WB on AlN(0001)
functional: ML-r2SCAN with HSE06 band edges
remark: this method failed a lab check
electron barrier: 2.82 eV